Machine-learning estimates, not calculations

At the ML-HSE06 level, interstitial Mn complexed with interstitial H in alpha-Al2O3 (R-3c, rhombohedral) (remark: shallow levels aren't counted) shows a charge-state transition level (1−/2−) under the CBM of 0.3 eV.

According to ML-estimated HSE06, a W-for-Hf substitution complexed with a S-for-O substitution in HfO2 (Pca21, orthorhombic) has a binding energy (positive if bound) for (S_O-W_Hf)^{4+} formed from S_O^{2+} + W_Hf^{2+} of -0.12 eV.